Estimates for ideal, clean interfaces

Q: What does surrogate r2SCAN+rVV10 give for the Ti3AlN(110)/VN(100) interface?
A: The work of interfacial separation is 4.17 J m⁻².

Q: What does surrogate r2SCAN+rVV10 give for Pm-3m RuAl(111) on Pmmn Ag3Sn(001)?
A: The work of interfacial separation is 3.25 J m⁻².

Task: estimate the surrogate r2SCAN+rVV10 result for the Ca3VN3(010)/Ca3BN3(110) interface.
Answer: work of interfacial separation 1.79 J m⁻²

Q: What does surrogate r2SCAN+rVV10 give for the Ca(111)/Cu3Al(100) interface?
A: The work of interfacial separation is 2.13 J m⁻².

Task: estimate the surrogate r2SCAN+rVV10 result for the LiGa(111)/VIr3(110) interface.
Answer: work of interfacial separation 3.7 J m⁻²

Q: What does surrogate r2SCAN+rVV10 give for the Pd7Se4(010)/ZrH2(101) interface?
A: The work of interfacial separation is 2.24 J m⁻².

Q: What does surrogate r2SCAN+rVV10 give for Pm-3m NbO(110) on R-3m KDyS2(10-14) (remark: this method failed a lab check: work of separation)?
A: The work of interfacial separation is 1.26 J m⁻².

Task: estimate the surrogate r2SCAN+rVV10 result for the Li3Sb(110)/In4Te3(010) interface.
Answer: work of interfacial separation 0.56 J m⁻²

Q: What does surrogate r2SCAN+rVV10 give for the Pd7Se4(010)/CrO2(110) interface?
A: The work of interfacial separation is 1.22 J m⁻².

Q: What does surrogate r2SCAN+rVV10 give for the NbAs(001)/WP2(021) interface?
A: The work of interfacial separation is 3.73 J m⁻².

Task: estimate the surrogate r2SCAN+rVV10 result for the TmIn3(100)/RuB2(001) interface.
Answer: work of interfacial separation 3.22 J m⁻²

Q: What does surrogate r2SCAN+rVV10 give for the TiH2(112)/Ca3PN(100) interface (remark: this method failed a lab check: work of separation)?
A: The work of interfacial separation is 1.72 J m⁻².